Approximate values from a learned model for real and hypothetical materials (not first-principles results).

We ran ML-r2SCAN+rVV10 on monoclinic AlCd2LiS4 (#11) and found that its predicted logarithmic volume derivative of the minimum direct bandgap is -2.22 eV.
When rhombohedral CuF6Hf (#148) is calculated with ML-r2SCAN+U, the predicted logarithmic volume derivative of the minimum direct bandgap is 0.67 eV.
When monoclinic CaGd6In3Ni2O22Ru3 (#14) is calculated with ML-r2SCAN+U, the predicted logarithmic volume derivative of the minimum direct bandgap is 0.67 eV.
We ran ML-r2SCAN meta-GGA on monoclinic ordered Ba1.75Sr1.25WN4 (#4) and found that its predicted logarithmic volume derivative of the minimum direct bandgap is -1.84 eV.
When monoclinic BiCsS4Si (#14) is calculated with ML-r2SCAN+rVV10, the predicted logarithmic volume derivative of the minimum direct bandgap is 1.17 eV.
When rhombohedral B12BrH12Rb3 (#166) is calculated with ML-r2SCAN meta-GGA, the predicted logarithmic volume derivative of the minimum direct bandgap is -2.83 eV.
When hexagonal HfN2Zn (#186) is calculated with ML-r2SCAN meta-GGA, the predicted logarithmic volume derivative of the minimum direct bandgap is -0.65 eV.
We ran ML-r2SCAN meta-GGA on triclinic Ba2Br7H9K3O21P3 (#2) and found that its predicted logarithmic volume derivative of the minimum direct bandgap is -0.67 eV.
We ran ML-r2SCAN meta-GGA on monoclinic Ge2P2S6 (#14) and found that its predicted logarithmic volume derivative of the minimum direct bandgap is 2.23 eV.
We ran ML-r2SCAN+rVV10 on orthorhombic AsBaCaSbZn (#36) and found that its predicted logarithmic volume derivative of the minimum direct bandgap is 1.27 eV.
When triclinic Ba10Sb12Sr5 (#2) is calculated with ML-r2SCAN+rVV10, the predicted logarithmic volume derivative of the minimum direct bandgap is 1.19 eV.
We ran ML-r2SCAN+rVV10 on rhombohedral Cd2KS4Y (#160) and found that its predicted logarithmic volume derivative of the minimum direct bandgap is -1.69 eV.
When tetragonal Mg2Se4Sn (#82) is calculated with ML-r2SCAN+rVV10, the predicted logarithmic volume derivative of the minimum direct bandgap is -1.19 eV.
We ran ML-r2SCAN meta-GGA on monoclinic AsRuTe (#14) and found that its predicted logarithmic volume derivative of the minimum direct bandgap is -1.74 eV.
When SrCaTa6W2O21 (C2/m) is calculated with ML-r2SCAN meta-GGA, the predicted logarithmic volume derivative of the minimum direct bandgap is 0.23 eV.
We ran ML-r2SCAN+rVV10 on C20H12Cd3Au2O12 (C2/c) and found that its predicted logarithmic volume derivative of the minimum direct bandgap is 0.95 eV.
We ran ML-r2SCAN meta-GGA on Ca4Al2Ga3Sn2N9 (P21/c) and found that its predicted logarithmic volume derivative of the minimum direct bandgap is -0.98 eV.
When monoclinic Be2Te3Zn (#9) is calculated with ML-r2SCAN meta-GGA, the predicted logarithmic volume derivative of the minimum direct bandgap is 1.42 eV.
When triclinic Co3I16Pd2Te3 (#2) is calculated with ML-r2SCAN+U, the predicted logarithmic volume derivative of the minimum direct bandgap is 1.10 eV.
We ran ML-r2SCAN meta-GGA on SrHC3O2 (P21/c) and found that its predicted logarithmic volume derivative of the minimum direct bandgap is 0.60 eV.
When orthorhombic Cr2Se5Sn (#29) is calculated with ML-r2SCAN+rVV10, the predicted logarithmic volume derivative of the minimum direct bandgap is 1.43 eV.
When monoclinic Li4Mo3O8 (#5) is calculated with ML-r2SCAN+U, the predicted logarithmic volume derivative of the minimum direct bandgap is 1.29 eV.
We ran ML-r2SCAN+U on orthorhombic O6VY2 (#58) and found that its predicted logarithmic volume derivative of the minimum direct bandgap is 0.46 eV.
We ran ML-r2SCAN meta-GGA on cubic BaMgNbO6Sc (#216) and found that its predicted logarithmic volume derivative of the minimum direct bandgap is -2.59 eV.
We ran ML-r2SCAN meta-GGA on triclinic Ca5N6Zr2 (#2) and found that its predicted logarithmic volume derivative of the minimum direct bandgap is -2.05 eV.
When monoclinic At7Nb3O5Rb2 (#15) is calculated with ML-r2SCAN meta-GGA, the predicted logarithmic volume derivative of the minimum direct bandgap is 0.39 eV.
We ran ML-r2SCAN+rVV10 on monoclinic BaInSe4Y (#11) and found that its predicted logarithmic volume derivative of the minimum direct bandgap is 2.16 eV.
We ran ML-r2SCAN meta-GGA on monoclinic BaMg2O12Zn9 (#8) and found that its predicted logarithmic volume derivative of the minimum direct bandgap is -1.99 eV.
We ran ML-r2SCAN+rVV10 on BiAt3 (R-3) and found that its predicted logarithmic volume derivative of the minimum direct bandgap is 0.46 eV.
When CaAlF5 (P21/c) is calculated with ML-r2SCAN meta-GGA, the predicted logarithmic volume derivative of the minimum direct bandgap is -5.98 eV.
When orthorhombic C13H11ClKN3 (#36) is calculated with ML-r2SCAN+rVV10, the predicted logarithmic volume derivative of the minimum direct bandgap is 1.01 eV.
We ran ML-r2SCAN meta-GGA on monoclinic B12Ba3C12Nd2 (#14) (remark: 4f levels left out) and found that its predicted logarithmic volume derivative of the minimum direct bandgap is 0.76 eV.